Crystal; Symmetry; Method; Minimum lattice thermal conductivity [W/(m K)]
Ba3Co2IrO9; C2, #5; ML-r²SCAN+U; 1.0